Estimates from a network trained on simulations for real and hypothetical materials (not simulated directly)

- ScZrGeTe in R3m: ML-r2SCAN volume 23.0 Å³ per atom
- Ti6SeON in I4/mmm: ML-r2SCAN Debye temperature 550 K
- TmGe2RhC in R3m: ML-r2SCAN mean sound speed 2.76 km/s
- NpI2 in R3m: ML-HSE06+D3 estimated least direct gap 1.48 eV
- SbP9 in P2_1/c: ML-HSE06 estimated least direct gap 1.75 eV
- YMn2Si in Pnma: ML-r2SCAN sunlight absorbed by an opaque piece 48.7 %
- CdTe(110)/CaO2(001) interface: ML-r2SCAN+rVV10 with HSE06 band edges conduction offset (film less substrate) -2.57 eV
- Mg2In9P in P4/mmm: ML-r2SCAN lowest plasma frequency 6.01 eV
- InPt7 in Fm-3m: ML-r2SCAN interband ε2 (3 eV) 10.8
- Ca21As6P3S7 in R-3m: ML-r2SCAN density 2.66 g/cm³
- SrCa4La2N2 in Ima2: ML-r2SCAN+rVV10 colour CIELAB (L*) 65.7
- AlGaF6 in Fm-3m: ML-r2SCAN + spin-orbit coupling valence spin splitting coefficient α 0.0000 eV Å